Estimates from a network trained on simulations for real and hypothetical materials

Calculations on a (1 0 1)-oriented Bi$_2$S$_3$ surface (Pnma) (from the bulk band edges) with ML-hybrid DFT (HSE06) yield an ionization energy of 6.47 eV.
Calculations on Sr$_2$SbP$_3$O$_{12}$ (P6$_3$/mcm) with ML-hybrid DFT (HSE06) yield an estimated band gap of 5.26 eV.
Calculations on ZrAgIn (I4cm) with ML-DFT (r2SCAN) yield a plasma frequency of 3.58 eV.
With an ML model of a dielectric-dependent hybrid with spin–orbit coupling, we obtain for the junction between PbTiO$_3$ and Sr$_{0.5}$Ca$_{0.5}$SnO$_3$ on GdScO$_3$(001) (remark: this method failed a lab check) a hole barrier from the first layer into the second of 1.88 eV.